LaB2Ti2 in P4/mbm, (112) surface; ML-PBEsol; work function: 2.88 eV
Si26.6Mg4.7La2.9Sc2.2O59.8N3.8 glass; ML-HSE06 (remark: a learned potential made the glass); predicted gap with tail states: 5.06 eV